Neural-network predictions for possibly hypothetical materials

crystal, symmetry, case, theory, remark, result
AlPaCl8, Cmcm, -, ML-r2SCAN+rVV10, -, hole effective mass 4.7 m_0
Fe2Ti2O7, P212121, -, ML-r2SCAN, -, formation energy -2.54 eV atom⁻¹
Li3Ga2(PO4)3, R-3, at 300 K, ML-r2SCAN+U, -, lattice contribution to thermal conductivity in the isotopically pure limit 3.7 W/m-K
Mn2Pd8S, P4/mmm, -, ML-HSE06, -, estimated electronic band gap 0.00 eV
TiAl3 on an InAs (100) substrate, -, -, ML-r2SCAN with HSE06 band edges, this method failed a lab check, Φ_Bn -0.48 eV
Tl3BiO3, P213, "native Tl interstitial, in the growth that favours it most", ML-r2SCAN with HSE06 band edges, further charges may be stable, E_form (E_F at midgap) 1.24 eV
"B48C8N36H8 glass (at.%, mass density 3.013 g cm⁻³)", -, -, ML-r2SCAN, a learned potential made the glass, static k value 9.1
"Fm-3m Cu (110) with an I-43d Sc4C3 (110) overlayer, coincidence cell 2", -, -, ML-r2SCAN+rVV10, this method failed a lab check, W_sep 3.14 J/m^2
Fd-3m Si(110) on Pnnm FeP2(101), -, -, ML-r2SCAN+rVV10, this method failed a lab check, W_sep 2.66 J/m^2
La6Zr2Ga10Co6Ni5, Amm2, -, ML-r2SCAN, -, estimated electronic band gap 0.00 eV
TiRuO4, Imma, -, ML-r2SCAN+U, -, shear elastic modulus 86 GPa
MnGa2TeO8, Cmmm, -, "ML-HSE06, on the structure from r2SCAN+U", -, electronic contribution to the dielectric constant 4.91
Ag3PO4, Pmn21, -, ML-r2SCAN, -, electronic contribution to the dielectric constant 4.21
Ga64Te33S3 glass, -, -, ML-r2SCAN+D3, a learned potential made the glass, energy of formation (E_form) -0.28 eV atom⁻¹
Os2SiS3, P-1, -, ML-HSE06, -, estimated electronic band gap 0.88 eV
Ba6IrPt2(0001), R-3, -, ML-r2SCAN, -, E_vac − E_F 2.34 eV